Approximate values from a learned model for known or invented materials (not calculations):

Formula; Functional; Remark; Electron barrier [eV]
amorphous Ti0.9B0.1S1.19N0.51 gate dielectric on GaN; ML-r²SCAN with hybrid band edges; "a learned potential made the glass; this method failed a lab check"; 0.44
amorphous Si2Ta2O9 gate dielectric on single-layer MoSe2; ML-r²SCAN with hybrid band edges; "a learned potential made the glass; this method failed a lab check"; 0.94
amorphous Ga0.6Zr0.4O1.7 gate dielectric on GaN; ML-r²SCAN with hybrid band edges; "a learned potential made the glass; this method failed a lab check"; 1.10
amorphous B0.9Y0.1O1.5 gate dielectric on GaN; ML-r²SCAN with hybrid band edges; "a learned potential made the glass; this method failed a lab check"; 4.28
amorphous Hf0.9Al0.1O1.95 gate dielectric on single-layer MoS2; ML-r²SCAN with hybrid band edges; "a learned potential made the glass; this method failed a lab check"; 2.35
amorphous Si0.6Hf0.4O1.45N0.36 gate dielectric on 4H-SiC; ML-r²SCAN with hybrid band edges; "a learned potential made the glass; this method failed a lab check"; 1.61
amorphous Si0.1Hf0.9O2 gate dielectric on GaN; ML-r²SCAN with hybrid band edges; "a learned potential made the glass; this method failed a lab check"; 2.10
amorphous Al0.6Ga0.4O1.09N0.27 on GaN; ML-r²SCAN with hybrid band edges; "a learned potential made the glass; this method failed a lab check"; 1.27